Machine-learning estimates, not calculations

crystal  space group  case  functional  remark  result
CaF2  -  Zr_Ca with a neighbouring V_Ca with charge -2, fluorite-type  ML-HSE06  -  long-range migration barrier 2.33 eV
diamond cubic Si  Fd-3m  nearest-neighbor pair of a Pd_Si substitution and As in place of one Si atom  ML-HSE06  -  binding energy (positive if they attract) (As_Si(+1) + Pd_Si(0) → As_Si–Pd_Si(+1)) 0.46 eV
theta-Al2O3  -  C substituting for O next to Na replacing an Al atom  ML-estimated HSE06  shallow levels aren't counted  ε(+3/+2) − E_V 1.76 eV
monoclinic HfO2  -  In on the Hf sublattice with the Cr interstitial as its nearest neighbour  ML-estimated HSE06  shallow levels aren't counted  transition level above valence band (-1/-2) 5.07 eV